Approximate values from a learned model for known or invented materials (not calculations):

ML-r2SCAN+U shifted to the HSE06 gap run on Na2Ni2Mo3O12 [No. 198] finished: predicted absorption edge offset above Eg = 0.055 eV
ML-r2SCAN+U and HSE06 run on Li2NaInF6 [No. 71] finished: ionic permittivity = 4.26